ML-HSE06 with spin–orbit coupling predicts that the AlSb/In0.75Al0.25As0.875Sb0.125 heterojunction, coherently strained to (001)-oriented ZnTe (remark: this method failed a lab check) has an electron barrier from the first layer into the second of -1.0 eV.
ML-HSE06 with spin–orbit coupling gives the GaPSb (81.25% Sb)/InAs heterojunction, coherently strained to (110)-oriented GaSb (remark: this method failed a lab check) an electron barrier from the first layer into the second of -0.7 eV.
ML-HSE06 with spin–orbit coupling predicts that the SiGe (25% Ge)/GaAsP (68.75% P) heterojunction, coherently strained to (110)-oriented Al0.5625Ga0.4375As (remark: this method failed a lab check) has an electron barrier from the first layer into the second of 0.4 eV.
ML-HSE06 with spin–orbit coupling predicts that In0.5625Al0.4375As0.375Sb0.625/InAs0.25P0.5625Sb0.1875 on GaSb(001) (remark: this method failed a lab check) has an electron barrier from the first layer into the second of -0.6 eV.
ML-HSE06 with spin–orbit coupling predicts that the InAlAs (68.75% In)/CdS heterojunction, coherently strained to (001)-oriented In0.6875Ga0.3125As (remark: this method failed a lab check) has an electron barrier from the first layer into the second of -0.2 eV.
ML-HSE06 with spin–orbit coupling predicts that the MgHgS (18.75% Mg)/HgZnSe (56.25% Hg) heterojunction, coherently strained to (110)-oriented Ge (remark: this method failed a lab check) has an electron barrier from the first layer into the second of 0.2 eV.
ML-HSE06 with spin–orbit coupling gives the ZnCdSe (81.25% Zn)/In0.0625Al0.875Ga0.0625P heterojunction, coherently strained to (110)-oriented GaAs (remark: this method failed a lab check) an electron barrier from the first layer into the second of 0.1 eV.
ML-HSE06 with spin–orbit coupling gives the GaAsP (12.5% P)/AlAsP (87.5% P) heterojunction, coherently strained to (001)-oriented GaAs (remark: this method failed a lab check) an electron barrier from the first layer into the second of -0.4 eV.
ML-HSE06 with spin–orbit coupling predicts that the AlGaP (12.5% Al)/InGaP (25% In) heterojunction, coherently strained to (001)-oriented In0.625Ga0.375P (remark: this method failed a lab check) has an electron barrier from the first layer into the second of 0.2 eV.
ML-HSE06 with spin–orbit coupling predicts that Al0.375Ga0.625As0.8125P0.1875/Al0.4375Ga0.5625As on GaAs(001) (remark: this method failed a lab check) has an electron barrier from the first layer into the second of 0.0 eV.
ML-HSE06 with spin–orbit coupling gives the SiGe (59.375% Ge)/SiGe (90.625% Ge) heterojunction, coherently strained to (110)-oriented In0.625Ga0.375P (remark: this method failed a lab check) an electron barrier from the first layer into the second of 0.0 eV.
ML-HSE06 with spin–orbit coupling gives the InGaSb (12.5% In)/Al0.5Ga0.5As0.375Sb0.625 heterojunction, coherently strained to (110)-oriented GaSb (remark: this method failed a lab check) an electron barrier from the first layer into the second of 0.0 eV.